Estimates, from a fitted model

For each compound: ML-estimated elastic constant C44 [gigapascals]; ML-estimated Debye θ [K]; ML-estimated mean atomic volume [Å³/atom]; ML-estimated thermal conductivity [W m⁻¹ K⁻¹]
PdAl₁.₈Si₀.₂: 57, 403, 15.7, 29.3
Nb₀.₃₉In₀.₆₁: 66, 296, 20, 12.4
SiGe2Mo5: 106, 500, 14.6, 12.5
NiIn₂O₄: 73, 409, 12.0, 7.1
ZrBr2.63Cl0.6: 7.0, 148, 31, 1.14
MoC: 246, 756, 10.3, 130
CsF₀.₅₄Br₀.₄₆: 8.1, 154, 33, 0.65
Ta₀.₂₅Zr₀.₇₅Si₂: 123, 564, 15.9, 30.5
Be₀.₉₅Mg₀.₀₅S: 74, 655, 14.9, 35.4
GdNbV: 21.2, 203, 21, 10.8
Fe₇Mo: 114, 453, 12.2, 17.2
NaMg₂V₂ClO₁₀: 28.7, 450, 13.2, 2.20
Zn0.72Ni0.28O (Fm-3m): 86, 515, 9.8, 7.6
Ag0.9977Ir0.0023: 47.9, 224, 17.0, 417
Cs₃N: 1.67, 86.5, 44, 0.77
LaO₆: 15.8, 269, 14.9, 1.45